Rough figures, taken from calculations and perturbed at random

* monoclinic ZrO$_{2}$ in P2$_{1}$/c, monoclinic, (Y$_\text{Zr}$ + H$_\text{i}$) complex: approximate HSE06 hybrid DFT binding energy (positive if they attract) (Y_Zr(0) + H_i(+1) → Y_Zr–H_i(+1)) 0.77 eV
* monoclinic HfO$_{2}$ in P2$_{1}$/c, monoclinic, Y$_\text{Hf}$: approximate HSE06 hybrid DFT (remark: the host may rearrange around Y_Hf(+1)) transition level above valence band (+1/0) 0.14 eV
* wurtzite GaN in P63mc, Zn on Ga's site next to interstitial Ga: approximate HSE06 hybrid DFT (remark: Zn_Ga–Ga_i(+2) has rearranged away from the named sites) binding energy (positive if they attract) (Fermi level at mid-gap) 3.67 eV
* anatase TiO$_{2}$ in I4$_{1}$/amd, tetragonal, (N$_\text{O}$ + H$_\text{i}$) complex: approximate HSE06 hybrid DFT binding energy (positive if they attract) (between neutral defects) 2.08 eV